# Machine-learning estimates for materials that may not exist (not simulated directly)

Al2GaBiSe6 in C2/c, No. 15 / ML-r2SCAN+rVV10 (remark: without LO-TO splitting) / maximum zone-center phonon frequency (no LO-TO splitting): 425 cm^-1
AlTi4SiSe2 in P-6m2, No. 187, neutral Se vacancy, Se-rich regime / ML-r2SCAN meta-GGA / formation energy E_f: 4.04 eV
Pd8SrP2 in C2/m, No. 12, (101) slab / ML-r2SCAN meta-GGA / surface energy σ: 1.26 J m-2
In2NiDy in Pmm2, No. 25 / ML-r2SCAN meta-GGA / Drude plasma frequency: 3.82 eV
amorphous Al82N8O10 at 2.475 g/cm³ / ML-r2SCAN+rVV10 (remark: a learned potential made the glass) / elastic modulus (E): 122 GPa
TiGa2ZnO6 in Ibca, No. 73 / ML-r2SCAN+U / estimated bandgap energy: 2.96 eV
monolayer MoSe2 on VS2 / ML-r2SCAN+rVV10 with HSE06 band edges (remark: this method failed a lab check) / electron barrier height: 1.51 eV
amorphous Si69Sc31 oxide / ML-r2SCAN meta-GGA (remark: a learned potential made the glass) / ΔE_f: -3.12 eV atom⁻¹
CaLi2SiO4 in P3121, No. 152 / ML-HSE06 hybrid DFT / estimated bandgap energy: 6.83 eV
YNb2O5N in P1, (111) surface / ML-r2SCAN meta-GGA / ionization potential: 6.39 eV
Zr2CaSrO6 in Pmn21, No. 31 / ML-r2SCAN meta-GGA / G-modulus: 90 GPa
NiWO3H in Cmc21, No. 36 / ML-r2SCAN+U (remark: without LO-TO splitting) / maximum zone-center phonon frequency (no LO-TO splitting): 3040 cm^-1
Ge–As–Te glass (2 at.% Ge, 20 at.% As and 78 at.% Te) / an ML model of a learned potential / density (d): 5.63 g/cm3
RhPt7Be6Mn3 in P-6m2, No. 187 / ML-r2SCAN meta-GGA / estimated bandgap energy: 0.00 eV
P21/c Ag2SiS3(001) on Im-3m W(100) / ML-r2SCAN+rVV10 (remark: this method failed a lab check) / ideal work of separation: 2.71 J m-2
Ag2ZrCs2Po4 in C222, No. 21, (011) slab / ML-r2SCAN+rVV10 / surface energy σ: 0.33 J m-2
ZrScSi2B2Ir5 in Amm2, No. 38 / ML-r2SCAN meta-GGA / estimated bandgap energy: 0.00 eV
Pnma Sr2Si(001) on R-3m YOF(0001), fit 2 / ML-r2SCAN+rVV10 with HSE06 band edges / barrier height for holes going from Sr2Si to YOF: 5.29 eV
Na2EuTe2 in P-3m1, No. 164 / ML-r2SCAN+rVV10 / CBM effective mass: 0.47 m_0
CuMgGa2 in P21/m / ML-r2SCAN meta-GGA / estimated bandgap energy: 0.00 eV
V2InYO8 in I-4m2, No. 119, S at the O position / ML-HSE06 hybrid DFT (remark: further charges may be stable) / E(0/+) - E_VBM: 1.81 eV
Ge–C–Te glass (32 at.% Ge, 19 at.% C and 49 at.% Te) / ML-r2SCAN meta-GGA (remark: a learned potential made the glass) / static relative permittivity ε_r: 23.2
monolayer ZrNCl on RhTe2 / ML-r2SCAN+rVV10 / unrelaxed W_sep: 0.22 J m-2
ThSe(100) [Fm-3m] on HfN(100) [Fm-3m] / ML-r2SCAN+rVV10 (remark: this method failed a lab check) / ideal work of separation: 1.39 J m-2